According to ML-DFT-r2SCAN, amorphous Al62Si31Mg7 oxide (remark: a learned potential made the glass) has an estimated gap with tail states of 4.3 eV.
At the ML-DFT-r2SCAN level, the (11-1) surface of Tl2Te3 in C2/c (from the bulk band edges) shows an ionization potential of 4.7 eV.
According to ML-DFT-r2SCAN, glassy Si0.58Sc0.32Y0.1O1.26N0.35 (remark: a learned potential made the glass) has a formation energy of -2.8 eV/atom.
According to ML-r²SCAN+rVV10, NbTe2I2 in P-1, #2 has a mean electron mass of 1.0 electron masses.
At the ML-r²SCAN+rVV10 level, RuOBr2 in Immm shows a hole mass of 0.4 m_e.
At the ML-DFT-r2SCAN level, ReFr5O6 in C2/m, #12 shows a bulk modulus of 38 GPa.
According to ML-DFT-r2SCAN, Y in Co at 650 K has a free energy of segregation to grain boundaries of -1.5 eV.
At the ML-r²SCAN+rVV10 level, the NiSi2(111)/antimonene monolayer contact shows a unrelaxed work of separation of 0.8 J/m².
At the ML-DFT-r2SCAN level, the (100) surface of W5Ga3 in Cmmm shows an adsorption energy of N by r2SCAN of -1.0 eV.
According to ML-DFT-r2SCAN, Ni2Zn4La3Te2 in Immm, #71 has a plasma frequency of 2.8 eV.
At the ML-HSE06 + spin-orbit coupling level, In0.1875Ga0.8125As0.6875Sb0.3125/Al0.9375Ga0.0625As on InP(001) (remark: this method failed a lab check) shows an electron barrier from the first layer into the second of 0.4 eV.
At the ML-DFT-HSE06 level, Li14Cs2Ge3O14 in Immm, #71 shows an electronic permittivity of 2.8.
At the ML-r²SCAN, quasi-harmonic to first order level, TlZn4TePd2Au6 in I-4m2, #119 shows a mean linear thermal expansion at 300 K by r2SCAN of 17 10⁻⁶/K.
According to ML-r²SCAN+rVV10, amorphous Si60N16C24 at 2.433 g/cm³ (remark: a learned potential made the glass) has a Young's modulus of 165 GPa.
According to ML-DFT-r2SCAN, glassy GeO2-HfO2 (molar ratio 90:10) (remark: a learned potential made the glass) has a static dielectric constant of 6.6.
At the ML-r²SCAN, quasi-harmonic to first order level, Ga3Rh4Mg2 in C2/m, #12 shows a mean linear thermal expansion at 300 K by r2SCAN of 11 10⁻⁶/K.